InPS4 in I-4, Zn on the In site
functional: ML-r2SCAN with HSE06 band edges
remark: further charges may be stable
trap level Et − Ev (0/-): 0.8 eV

AlP in F-43m, Si on the Al site
functional: ML-DFT-HSE06
remark: further charges may be stable
trap level Et − Ev (0/-): 2.5 eV

Al4Sr3Ba3As8 in P3m1, As monovacancy
functional: ML-DD-RSH-CAM
remark: further charges may be stable
trap level Et − Ev (0/-): 1.3 eV

Ca2LaNbO6 in Pc, Fe on La's site
functional: ML-DD-RSH-CAM
remark: further charges may be stable
trap level Et − Ev (0/-): 3.7 eV

Al2K3As3 in P2_1/m, Hf on the Al site
functional: ML-r2SCAN+rVV10 with HSE06 band edges
remark: further charges may be stable
trap level Et − Ev (0/-): 1.9 eV

TaAlO4 in I4_1md, Cr on the Ta site
functional: ML-DFT-HSE06
remark: further charges may be stable
trap level Et − Ev (0/-): 1.1 eV

beta-Li3BN2, Ti on the B site
functional: ML-r2SCAN with HSE06 band edges
remark: further charges may be stable
trap level Et − Ev (0/-): 3.5 eV

ScAlF6 in R-3, S on F's site
functional: ML-r2SCAN with HSE06 band edges
remark: further charges may be stable
trap level Et − Ev (0/-): 6.1 eV

ZnP2S6 in C2/c, N on the S site
functional: ML-r2SCAN with HSE06 band edges
remark: further charges may be stable
trap level Et − Ev (0/-): 0.6 eV

NaErS2 in R-3m, Mg on Er's site
functional: ML-DD-RSH-CAM
remark: further charges may be stable; 4f levels left out
trap level Et − Ev (0/-): 0.7 eV

LaPr17Dy6O36 in P1, N on O's site
functional: ML-DD-RSH-CAM
remark: further charges may be stable; 4f levels left out
trap level Et − Ev (0/-): 3.3 eV

PdCs3F6 in P4/mnc, F monovacancy
functional: ML-DFT-HSE06
remark: further charges may be stable
trap level Et − Ev (0/-): 2.9 eV

Al3CuP2Se2 in P-4m2, Si on the P site
functional: ML-DD-RSH-CAM
remark: further charges may be stable
trap level Et − Ev (0/-): 0.7 eV

InScO3 in R-3, Zn on the Sc site
functional: ML-r2SCAN with HSE06 band edges
remark: further charges may be stable
trap level Et − Ev (0/-): 1.2 eV

GeS2 in I-42d, Sb on the S site
functional: ML-r2SCAN with HSE06 band edges
remark: further charges may be stable
trap level Et − Ev (0/-): 2.1 eV

Cu2B2O3I2 in P321, Cu monovacancy
functional: ML-DFT-HSE06
remark: further charges may be stable
trap level Et − Ev (0/-): 0.4 eV